Estimates for ideal, clean interfaces

ML-r2SCAN+rVV10 gives a TaB(010)/CdSnAs2(101) stack (remark: this method failed a lab check: work of separation) an ideal work of separation of 3.05 J/m^2.
ML-r2SCAN+rVV10 predicts that a RuO2(100)/Hf(0001) stack has an ideal work of separation of 6.52 J/m^2.
ML-r2SCAN+rVV10 predicts that a HfMo2(100)/rhombohedral BaTiO3(11-20) stack (remark: this method failed a lab check: work of separation) has an ideal work of separation of 2.08 J/m^2.
ML-r2SCAN+rVV10 predicts that a Bi3Se4(0001)/Cu3Al(100) stack has an ideal work of separation of 1.01 J/m^2.
ML-r2SCAN+rVV10 predicts that a MoP2(010)/NbB2(10-11) stack has an ideal work of separation of 1.57 J/m^2.
ML-r2SCAN+rVV10 predicts that a LiPb(10-11)/Y2GeO5(20-1) stack (remark: this method failed a lab check: work of separation) has an ideal work of separation of 0.99 J/m^2.
ML-r2SCAN+rVV10 gives P6/mmm NbAu2(10-10) on Pmmn CuTe(001) an ideal work of separation of 2.11 J/m^2.
ML-r2SCAN+rVV10 predicts that a Nb5N6(0001)/LaMg2(100) stack has an ideal work of separation of 2.79 J/m^2.
ML-r2SCAN+rVV10 predicts that a Nb3Ge(100)/HfSi2(001) stack has an ideal work of separation of 3.96 J/m^2.
ML-r2SCAN+rVV10 predicts that Cmcm YSi(010) on Pnma YF3(010) (remark: this method failed a lab check: work of separation) has an ideal work of separation of 0.73 J/m^2.
ML-r2SCAN+rVV10 predicts that a PtIn2(110)/LaMg3(111) stack has an ideal work of separation of 2.34 J/m^2.
ML-r2SCAN+rVV10 gives an Ag(100)/Ni3Se2(10-11) stack an ideal work of separation of 1.37 J/m^2.
ML-r2SCAN+rVV10 predicts that P4/nmm TaMoN(001) on Fm-3m Ag(100) has an ideal work of separation of 1.58 J/m^2.
ML-r2SCAN+rVV10 gives a NbSi2(0001)/cubic CuI(111)A stack (remark: this method failed a lab check: work of separation) an ideal work of separation of 1.21 J/m^2.
ML-r2SCAN+rVV10 predicts that R-3c Al2O3(0001) on R-3m KTbS2(0001) has an ideal work of separation of 0.67 J/m^2.
ML-r2SCAN+rVV10 predicts that a Ni3Si(110)/CaZrO3(010) stack (remark: this method failed a lab check: work of separation) has an ideal work of separation of 1.76 J/m^2.
ML-r2SCAN+rVV10 predicts that a CuGaTe2(110)/Cu3TaTe4(110) stack has an ideal work of separation of 0.57 J/m^2.
ML-r2SCAN+rVV10 predicts that a Ti5Se4(110)/Ti(10-10) stack has an ideal work of separation of 2.31 J/m^2.
ML-r2SCAN+rVV10 predicts that I-42d CuInSe2(101) on R-3m CsICl2(10-11) has an ideal work of separation of 0.63 J/m^2.
ML-r2SCAN+rVV10 predicts that Cmce CoGe2(110) on Cmcm TaB(010) has an ideal work of separation of 4.72 J/m^2.
ML-r2SCAN+rVV10 predicts that a β-W(110)/Mo5Ge3(110) stack has an ideal work of separation of 5.25 J/m^2.
ML-r2SCAN+rVV10 predicts that Zr(0001) on MoB2(01−12) (rhombohedral MoB2 structure) (remark: this method has passed no lab check, and failed one on pairs that react) has an ideal work of separation of 4.75 J/m^2.
ML-r2SCAN+rVV10 gives the interface between Ce(111) and TiO2-ended SrTiO3(001) (cubic perovskite structure) (remark: this method failed a lab check: a work of adhesion's change between two substrates) an ideal work of separation of 2.39 J/m^2.
ML-r2SCAN+rVV10 predicts that a PtAl(100)/K2PtCl4(001) stack (remark: this method failed a lab check: work of separation) has an ideal work of separation of 0.35 J/m^2.